# Properties predicted by machine learning (not simulated directly)

Compound, Symmetry, Theory, Remark, Result
BaWS4, I41/acd, ML-r²SCAN+rVV10, -, electron band mass 1.38 m0
NiAl(110) on MgGa2O4(001) (spinel structure), -, ML-r²SCAN+rVV10, this method failed a lab check, separation work 0.86 J/m^2